compound & method & electron barrier [eV] \\
\hline
CaO(001) (rock salt type)/Al(111) interface & ML-r2SCAN+rVV10 with HSE06 band edges & 1.64 \\
MgTiO3(0001) (ilmenite type)/Ga(010) interface & ML-r2SCAN+rVV10 with HSE06 band edges & 2.19 \\
Rh(111) on La2O3(0001) (A-type sesquioxide structure) & ML-r2SCAN+rVV10 with HSE06 band edges & 2.63 \\
NiAl(110) on SnO2(110) (rutile structure) & ML-r2SCAN+rVV10 with HSE06 band edges & -0.32 \\
ZnTiO3(10−14) (ilmenite type)/Sn(100) interface & ML-r2SCAN+rVV10 with HSE06 band edges & 1.05 \\
TeO2(100) (paratellurite type)/Cu(001) interface & ML-r2SCAN+rVV10 with HSE06 band edges & 1.73 \\
PbO(001) (litharge type)/Nb(110) interface & ML-r2SCAN+rVV10 with HSE06 band edges & 0.52 \\
LaInO3(010) (orthorhombic perovskite type)/Ru(0001) interface & ML-r2SCAN+rVV10 with HSE06 band edges & 1.85 \\
NaF(110) (rock salt type)/Ni(001) interface & ML-r2SCAN+rVV10 with HSE06 band edges & 3.16 \\
Cu(111) on BeO(10−10) (wurtzite structure) & ML-r2SCAN+rVV10 with HSE06 band edges & 5.34 \\
CaZrO3(001) (orthorhombic perovskite type)/Ca(111) interface & ML-r2SCAN+rVV10 with HSE06 band edges & 0.72 \\
Ni(111) on KBr(001) (rock salt structure) & ML-r2SCAN+rVV10 with HSE06 band edges & 2.15 \\
ZrO2(100) (polar orthorhombic hafnia structure)/Al(001) interface & ML-r2SCAN+rVV10 with HSE06 band edges & 1.05 \\
TiO2(110) (brookite structure)/Pt3Sn(111) interface & ML-r2SCAN+rVV10 with HSE06 band edges & 0.61 \\
SnO(001) (litharge type)/Pd(001) interface & ML-r2SCAN+rVV10 with HSE06 band edges & 0.01 \\
AlN(11−20) (wurtzite type)/Pd(001) interface & ML-r2SCAN+rVV10 with HSE06 band edges & 3.46 \\